ML-r²SCAN gives AgCo (Pm-3m, no. 221) an average linear thermal expansion coefficient at 300 K of 17 10⁻⁶/K.

ML-r²SCAN gives B solute in W at 700 K a segregation free energy at grain boundaries (ΔF_seg) of -3.4 eV.

ML-r²SCAN gives an amorphous SiO2–HfO2 dielectric stack incorporating a layer of Ac–Ta–O with cation fractions of 50% Ac and 50% Ta (remark: a learned potential made the glass; this method failed a lab check; the HfO2 is largely crystalline) a ΔV_th of -0.38 V.

an ML model of the study of a defect (r2SCAN, against HSE06's band edges) predicts that hydrogen at an interstitial site in zinc sulfide (ZnS) (P6_3mc, no. 186) (remark: further charges may be stable) has a defect formation energy E_f (E_F at midgap, most favorable chemical potentials) of 2.2 eV.

ML-r²SCAN gives Sr5SnAsH5Ir (P-6, no. 174) a shear modulus G of 25 GPa.

ML-r2SCAN+rVV10 predicts that amorphous silicon aluminum oxynitride (Si0.69Al0.31O1.102N0.495) (remark: a learned potential made the glass) has a volumetric mass density of 2.8 g/cm³.

ML-r²SCAN gives AgEu (Pnma, no. 62) an estimated band-gap energy of 0.0 eV.

ML-r2SCAN+rVV10 gives KNa2In3Br6 (C2/m) a conduction-band effective mass of 0.5 m0.

ML-r²SCAN gives Au4Ir (Imma, no. 74) a formation energy per atom of 0.2 eV atom⁻¹.

ML-r2SCAN with HSE06 band edges gives Se on Mn's site in CdMn2Se3 (Cc) (remark: further charges may be stable) an acceptor level (0/−) above E_v of 1.7 eV.

ML-r2SCAN+rVV10 with HSE06 band edges predicts that the BeO(0001)A (P6_3mc)/DyNiSb(110) (F-43m) heterointerface (remark: 4f levels left out) has a VBM of BeO relative to DyNiSb of -5.1 eV.

ML-r²SCAN predicts that the (001) face of ThCo2In2SrO8 (P4/mmm, no. 123) has a surface formation energy of 1.0 J m⁻².

ML-GGA-PBEsol gives TiCo2P4 (I4/mmm) an incompressibility of 179 GPa.

ML-r2SCAN+D4 predicts that the (012) face of GeOS (P-1, no. 2) has a VBM depth below vacuum of 7.0 eV.

ML-r²SCAN predicts that the ZrN/GaAs(110) interface has an interfacial energy γ of 1.5 J m⁻².

ML-r2SCAN with HSE06 band edges predicts that the Rh2Sn/ZnSe(001) interface (remark: this method failed a lab check) has an n-SBH of 1.2 eV.

ML-r²SCAN predicts that the (110) face of AgZr3O (Pm-3m, no. 221) has a surface formation energy of 1.8 J m⁻².

ML-HSE gives WSc2O6 (P4_2/mnm, no. 136) (remark: without LO-TO splitting) a highest phonon wavenumber at q = 0 (without LO–TO splitting) of 877 cm-1.

ML-r²SCAN gives NpLi2O3 (Cmmm, no. 65) a hole effective mass of 13 m0.

ML-r2SCAN+rVV10 predicts that the LuSe3 bilayer (remark: this method failed a lab check) has an ideal work of separation of 0.39 J m⁻².

ML-r²SCAN predicts that BaCa (Pm-3m, no. 221) has an incompressibility of 11 GPa.

ML-HSE predicts that amorphous Al0.69Ta0.11Ge0.1La0.1O1.66 (remark: a learned potential made the glass) has an estimated energy gap including band tails of 5.2 eV.

ML-r2SCAN+U gives MoAgF6 (P2_1/c, no. 14) an incompressibility of 16 GPa.

ML-r²SCAN predicts that the (11-20) face of Hg5Te4Se (R3m, no. 160) has a surface formation energy of 0.2 J m⁻².

ML-r²SCAN gives Sc2AgCoC (Cmcm) an incompressibility of 115 GPa.

ML-r2SCAN+U predicts that AlFe2F9 (P-3m1, no. 164) has a hole effective mass of 5 m0.

ML-r²SCAN gives YKPo2 (R-3m, no. 166) (remark: without LO-TO splitting) a highest phonon wavenumber at q = 0 (without LO–TO splitting) of 158 cm-1.

ML-r²SCAN predicts that Re on ZnSe(110) has an interfacial energy γ of 1.8 J m⁻².

ML-r2SCAN+rVV10, without spin-orbit coupling, over all directions predicts that HfCr2O4S (P2_1/c, no. 14) has a conduction-band effective mass of 1.8 m0.

ML-RPBE predicts that the (001) face of CoNiKSe2 (I-4m2, no. 119) has a hydrogen adsorption energy calculated with the RPBE functional of 0.7 eV.

ML-r²SCAN gives La2Co2Sn (C2/c) a formation energy per atom of -0.3 eV atom⁻¹.

ML-r2SCAN+rVV10 predicts that TiCs2Te3 (R3m, no. 160) has a conduction-band effective mass of 2.2 m0.